Machine-learning estimates, not calculations

Q: What does ML-estimated HSE06 give for P on Hf's site next to Ta on Hf's site in monoclinic HfO2 (remark: shallow levels aren't counted)?
A: The energy of the -3/-4 transition above the valence band top is 5.6 eV.